HfMg2Tl9Rh6 [C2/m]
functional: ML-DFT-r2SCAN
predicted band gap: 0.00 eV

NiCoCrTaO6 [R3]
functional: ML-r2SCAN+rVV10
B_0: 212 GPa

Ag2HfAs2O6 [C2/m]
functional: ML-DFT-r2SCAN
ε(0): 11.0

sulfur in cobalt at 800 K
functional: ML-DFT-r2SCAN
ΔG_seg at grain boundaries: -1.02 eV